Estimates, from a fitted model

Columns: ML-estimated bandgap [eV]; ML-estimated melting temperature [kelvin]
Rb₂TeH₆, 3.63, 532
Mg0.26Mn0.74GeN2, 2.73, 1681
Rb₅As(S₂F)₂, 2.97, 782
K₂Li₂BS₄, 3.62, 884
rubidium tin fluoride Rb₂SnF₆, 7.62, 981
CrNb(PbO₃)₂, 2.05, 1804
ordered YI₀.₅Cl₀.₅O, 4.99, 1640
aluminum manganese nitride Al₀.₆₅Mn₀.₃₅N, 2.81, 2018
indium yttrium oxide In₁.₉₆Y₀.₀₄O₃, 3.49, 2073
tin cobalt oxide Sn₀.₉₃Co₀.₀₇O₂, 3.62, 1989
sodium iron aluminum oxide NaFe₀.₀₅Al₀.₉₅O₂ (Pbca, No. 61), 4.88, 1652
Na5Mo0.08W0.92O4N, 3.20, 1070
P5.99Ge0.01Te10Pb, 0.73, 690
AsTeI, 1.28, 621
Ba₂Li₂Si₂Hg₂S₉, 3.10, 1178
Ag0.4Tl0.6CuGa2Se4, 1.47, 1082
magnesium yttrium oxide Mg₀.₉₈Y₀.₀₂O, 7.53, 2867
cesium lithium erbium chloride Cs₂LiErCl₆, 7.55, 1010
PbFBr0.28I0.72, 2.89, 779
holmium manganese sulfide Ho₂MnS₄, 2.47, 1816
Sn₄TeI₆, 1.65, 677
HfPN₃, 3.40, 2075
NbSn₀.₉₂Pb₀.₀₈Ir intermetallic, 0.85, 1940
Fe2O2.4S0.6, 1.56, 1410
silver gold sulfide AgAuS₄, 1.26, 851
SrSbO₃, 2.46, 1693
GeTeS4 (C2/m), 1.83, 732
Ba0.375Sr0.125TaO3, 3.74, 2108
Tb4AlSbS9, 2.22, 1510
platinum tungsten oxide Pt₀.₁₂W₀.₈₈O₂, 0.86, 1778
Na₀.₈₅Rb₀.₁₅ScSSe, 2.56, 1573
cadmium mercury sulfide Cd₀.₉₄Hg₀.₀₆S, 2.20, 1570